{"formula": "ZnGeSb2", "sg": "I-42d", "xc": "ML-r²SCAN and r²SCAN+rVV10", "refractive index": 4.35}
{"formula": "N2PtTa4", "sg": "Cmcm, No. 63", "xc": "ML-r2SCAN meta-GGA", "reflectance (450 nm) [%]": 52.0}
{"formula": "cubic Nb3Al2C (110)/rhombohedral Bi (0001) stack", "xc": "ML-r²SCAN+rVV10", "shortest distance across [Å]": 2.74}
{"formula": "B2NTa", "sg": "Pmma, No. 51", "xc": "ML-r2SCAN meta-GGA", "reflectance (633 nm) [%]": 50.6}
{"formula": "Cd3Ge4Mg2Na4P10", "sg": "I-4, No. 82", "xc": "ML-r²SCAN shifted to the HSE06 gap", "refractive index at 589 nm (along c)": 3.29}
{"formula": "Fe2InSr5", "sg": "I4/mcm, No. 140", "xc": "ML-r2SCAN meta-GGA", "resistivity times mean free path along worst axis [×10⁻¹⁶ Ω m²]": 76}
{"formula": "RhS6Tl3", "sg": "R-3, No. 148", "xc": "ML-r2SCAN meta-GGA", "density [g/cm³]": 6.56}
{"formula": "Fr2I5Pb", "sg": "Cmce, No. 64", "xc": "ML-r²SCAN+U+rVV10 shifted to the HSE06 gap", "refractive index at long wavelengths": 2.59}
{"formula": "MnIn4Ga6Co2", "sg": "C2/m", "xc": "ML-r2SCAN meta-GGA", "interband ε2 (1.5 eV)": 40.9}
{"formula": "F4Li2Sr", "sg": "Cmmm, No. 65", "xc": "ML-r2SCAN meta-GGA", "r2SCAN gap without the coupling [eV]": 7.77}
{"formula": "NaScSiO4", "sg": "Pnma", "xc": "ML-r²SCAN+rVV10", "predicted least direct gap [eV]": 5.13}
{"formula": "MnSi5Y3", "sg": "P-62m, No. 189", "xc": "ML-r2SCAN meta-GGA", "least unscreened plasma energy over polarisations [eV]": 2.38}